At the ML-r2SCAN with HSE06's shift level, amorphous Ta49Si24Zr19Zn8 oxide (remark: a learned potential made the glass; this method failed a lab check) shows an estimated Tauc optical gap of 4.94 eV.

According to ML-r2SCAN with HSE06's shift, amorphous Ge9Sb24Se67 (at.%) (remark: a learned potential made the glass; this method failed a lab check) has an estimated Tauc optical gap of 1.47 eV.

According to ML-r2SCAN with HSE06's shift, amorphous SiO2–B2O3–Li2O (77.3 mol% SiO2, 16.6 mol% B2O3, 6.1 mol% Li2O) (remark: a learned potential made the glass; this method failed a lab check) has an estimated Tauc optical gap of 7.79 eV.

According to ML-r2SCAN with HSE06's shift, amorphous Ge20As42Sb18Se20 (at.%) (remark: a learned potential made the glass; this method failed a lab check) has an estimated Tauc optical gap of 0.58 eV.

At the ML-r2SCAN with HSE06's shift level, amorphous La2O3–WO3 (35.1 mol% La2O3, 64.9 mol% WO3) (remark: a learned potential made the glass; this method failed a lab check) shows an estimated Tauc optical gap of 4.50 eV.

At the ML-r2SCAN with HSE06's shift level, amorphous HfO2–SiO2–Al2O3 (69.8 mol% HfO2, 26 mol% SiO2, 4.2 mol% Al2O3) (remark: a learned potential made the glass; this method failed a lab check) shows an estimated Tauc optical gap of 5.75 eV.

At the ML-r2SCAN with HSE06's shift level, amorphous B2O3–TiO2–Al2O3 (39.6 mol% B2O3, 50.7 mol% TiO2, 9.7 mol% Al2O3) (remark: a learned potential made the glass; this method failed a lab check) shows an estimated Tauc optical gap of 4.35 eV.

At the ML-r2SCAN with HSE06's shift level, amorphous SiO2–Sc2O3 (89.5 mol% SiO2, 10.5 mol% Sc2O3) (remark: a learned potential made the glass; this method failed a lab check) shows an estimated Tauc optical gap of 6.34 eV.

At the ML-r2SCAN with HSE06's shift level, amorphous In0.45Si0.45Zr0.1O0.71N0.71 (remark: a learned potential made the glass; this method failed a lab check) shows an estimated Tauc optical gap of 2.96 eV.

According to ML-r2SCAN with HSE06's shift, amorphous Te0.53Si0.31Zr0.16O1.74N0.17 (remark: a learned potential made the glass; this method failed a lab check) has an estimated Tauc optical gap of 3.61 eV.

At the ML-r2SCAN with HSE06's shift level, amorphous Si0.94Ca0.06O0.95N0.66 (remark: a learned potential made the glass; this method failed a lab check) shows an estimated Tauc optical gap of 5.25 eV.

At the ML-r2SCAN with HSE06's shift level, amorphous Sb39Te54Se7 (at.%) (remark: a learned potential made the glass; this method failed a lab check) shows an estimated Tauc optical gap of 0.69 eV.